Estimates for ideal, clean interfaces

{"formula": "Ca3WO6 (10-1)/LaScO3 (001) interface", "xc": "surrogate r2SCAN+rVV10", "work of separation [J/m²]": 2.78}
{"formula": "Fm-3m Cs2PbCl6(110) on Fm-3m LiCl(100)", "xc": "surrogate r2SCAN+rVV10", "work of separation [J/m²]": 0.21}
{"formula": "TiRe (111)/Cu (110) interface", "xc": "surrogate r2SCAN+rVV10", "work of separation [J/m²]": 4.09}
{"formula": "MgB2 (10-11)/NiSb2 (101) interface", "xc": "surrogate r2SCAN+rVV10", "work of separation [J/m²]": 1.66}
{"formula": "cubic TaN (100)/CrB (010) interface", "xc": "surrogate r2SCAN+rVV10", "work of separation [J/m²]": 3.7}
{"formula": "Ti3Ge (110)/ErMg (110) interface", "xc": "surrogate r2SCAN+rVV10", "work of separation [J/m²]": 2.47}
{"formula": "Pnma SrSnO3(010) on P4/nmm LaSF(001)", "xc": "surrogate r2SCAN+rVV10", "work of separation [J/m²]": 1.59}
{"formula": "F-43m YNiBi(110) on F-43m ScPtSb(110)", "xc": "surrogate r2SCAN+rVV10", "work of separation [J/m²]": 2.98}
{"formula": "Cmcm Fe3Al2Si4(010) on Cmc21 Sr2Nb2O7(010)", "xc": "surrogate r2SCAN+rVV10", "remark": "this method failed a lab check: work of separation", "work of separation [J/m²]": 1.3}
{"formula": "Co2FeAl (110)/YPt2 (110) interface", "xc": "surrogate r2SCAN+rVV10", "work of separation [J/m²]": 3.39}
{"formula": "NaHoS2 (0001)/Th2N2Te (101) interface", "xc": "surrogate r2SCAN+rVV10", "work of separation [J/m²]": 1.26}
{"formula": "YPd3 (111)/MoSe2 (0001) interface", "xc": "surrogate r2SCAN+rVV10", "remark": "this method failed a lab check: work of separation", "work of separation [J/m²]": 1.28}
{"formula": "P63/mmc Ta3AlC2(0001) on Pbcn Mo2C(010)", "xc": "surrogate r2SCAN+rVV10", "work of separation [J/m²]": 5.3}
{"formula": "Ni3Sn4 (100)/RbYS2 (0001) interface", "xc": "surrogate r2SCAN+rVV10", "remark": "this method failed a lab check: work of separation", "work of separation [J/m²]": 0.3}
{"formula": "Fm-3m ScS(100) on R3m GeTe(11-20)", "xc": "surrogate r2SCAN+rVV10", "remark": "this method failed a lab check: work of separation", "work of separation [J/m²]": 0.66}
{"formula": "Pm-3m TiRe(111) on P-3m1 Ni2In3(01-11)", "xc": "surrogate r2SCAN+rVV10", "work of separation [J/m²]": 3.36}
{"formula": "Pbca ZnSb(001) on P21/c Ba2Bi2O5(100)", "xc": "surrogate r2SCAN+rVV10", "work of separation [J/m²]": 0.82}
{"formula": "NiGe (001)/Mo3Ga (100) interface", "xc": "surrogate r2SCAN+rVV10", "work of separation [J/m²]": 3.63}
{"formula": "hexagonal MoTe2 (0001)/RbLuS2 (10-11) interface", "xc": "surrogate r2SCAN+rVV10", "work of separation [J/m²]": 0.24}
{"formula": "CaS (100)/Mg2Ge (111) interface", "xc": "surrogate r2SCAN+rVV10", "work of separation [J/m²]": 0.76}
{"formula": "Pmn21 Cu3PSe4(010) on Pmn21 Cu2MgSiSe4(010)", "xc": "surrogate r2SCAN+rVV10", "work of separation [J/m²]": 0.69}
{"formula": "Ag (111)/W-terminated W2B (001) (CuAl2 type)", "xc": "surrogate r2SCAN+rVV10", "remark": "this method has passed no lab check, and failed one on pairs that react", "work of separation [J/m²]": 3.35}
{"formula": "Na2Se (111)/BaMgF4 (010) interface", "xc": "surrogate r2SCAN+rVV10", "work of separation [J/m²]": 0.5}
{"formula": "Hf (0001)/CaCN2 (01-12) interface", "xc": "surrogate r2SCAN+rVV10", "remark": "this method failed a lab check: work of separation", "work of separation [J/m²]": 1.38}